A fitted model's guesses for real and hypothetical materials (not simulated directly):

orthorhombic B4 O8 Si1 (Pmn21, #31), O diffusion via vacancies, ion charge: -2, path: the easiest | ML-r2SCAN on a learned potential's paths | migration barrier E_m 1.63 eV
Bi2Te3H5N7 (P-1) | ML-r2SCAN+rVV10 | effective mass of electrons 0.54 mₑ
cubic rubidium chloride (100)/tetragonal lanthanum oxytelluride (103) heterointerface, coincidence cell 2 | ML-r2SCAN+rVV10 with HSE06 band edges | valence band offset (film relative to the substrate) -3.87 eV
amorphous Sc84Ti16 oxynitride with 35% N | ML-r2SCAN meta-GGA (remark: a learned potential made the glass) | predicted band gap E_g including band-tail states 2.58 eV
CuZn (110)/1L-GeSe | ML-r2SCAN+rVV10 with HSE06 band edges (remark: this method failed a lab check) | n-type Schottky barrier 0.97 eV
monoclinic Ba2 Ga1 Li1 S4 (P21/m, #11), H in an interstitial position | ML-DD-RSH-CAM (remark: further charges may be stable) | (1+/0) defect level above the top of the valence band 2.59 eV
K0.5Na0.5TaO3/NaTa0.5Sb0.5O3 interface grown on CaZrO3(001) | an ML model of a dielectric-dependent hybrid + SOC (remark: this method failed a lab check) | valence band offset (first layer relative to the second layer) 0.38 eV
Cu2FeGaS4 (P2221), Ga vacancy, in the growth that favours it most | ML-r2SCAN with HSE06 band edges (remark: further charges may be stable) | defect formation energy with E_F halfway between the VBM and CBM 1.74 eV
Li4TaNb3O12 (R3), Si on Ta's site | ML-DD-RSH-CAM (remark: further charges may be stable) | (1+/0) defect level above the top of the valence band 2.08 eV
monoclinic Al28 Ge4 Pt37 Sr3 (C2/m, #12), (001) slab | ML-r2SCAN meta-GGA | γ_surf 0.72 J m⁻²
tetragonal In5 Pt1 Rh4 (P4/mmm, #123) | ML-r2SCAN meta-GGA | predicted band gap 0.00 eV
orthorhombic C1 Ca1 Tm3 (Pnma, #62), (110) slab | ML-r2SCAN meta-GGA | γ_surf 0.98 J m⁻²
tetragonal Cd1 Ge1 Pb1 S4 (I-4, #82), at 300 K | ML-r2SCAN meta-GGA | lattice thermal conductivity κ_l in the absence of isotopic disorder 0.66 W m⁻¹ K⁻¹
trigonal discandium carbide (P-31m, #162), Sc diffusion via vacancies, path: the easiest | ML-r2SCAN on a learned potential's paths | migration barrier E_m 1.37 eV
monoclinic Co1 O4 Te1 (C2/c, #15) | ML-r2SCAN meta-GGA | effective mass of electrons 0.47 mₑ
trigonal Cu1 S2 Sc1 (P3m1, #156), F substitutional on S, in the growth that favours it most | ML-r2SCAN with HSE06 band edges (remark: further charges may be stable) | defect formation energy with E_F halfway between the VBM and CBM 1.28 eV
triclinic Cl2 H10 O2 Se14 (P-1, #2) | ML-r2SCAN+rVV10 | effective mass of electrons 1.21 mₑ
film of hexagonal magnesium (0001) on tetragonal Rb2CaH4 (001) | ML-r2SCAN+rVV10 with HSE06 band edges (remark: this method failed a lab check) | n-type Schottky barrier 1.51 eV
tetragonal Cu6 Ir1 Mn1 (P4/mmm, #123) | ML-GGA-PBEsol | ρ(300 K) 11.4 μΩ-cm
monoclinic F2 S1 Sn1 (P21, #4) | ML-r2SCAN meta-GGA | effective mass of electrons 0.53 mₑ
yttrium dihydride/aluminum antimonide (001) interface | ML-r2SCAN meta-GGA | interfacial energy 0.07 J m⁻²
monoclinic B1 Cu2 Hf2 (Cm, #8) | ML-r2SCAN meta-GGA | E_form -0.38 eV per atom
tetragonal Au2 Bi2 La1 O4 Te2 (I4/mmm, #139) | ML-r2SCAN+rVV10 | bulk modulus B_0 74 GPa
nickel disilicide (111)/1L-BiOI | ML-r2SCAN+rVV10 | work of adhesion W_adh for rigid separation 0.28 J m⁻²